Learned estimates of DFT results for real and hypothetical materials (not simulated directly).

With ML-r²SCAN, we obtain for La6AgAl2 (Immm) a shear modulus G of 15.6 GPa.
Calculations on Au₃OV₂ (#164) with ML-r²SCAN yield a bulk modulus K of 145 GPa.